# Estimates from a network trained on simulations for materials that may not exist

NbMnCoAl [F-43m, #216] by ML-r²SCAN -> static dielectric constant 61.9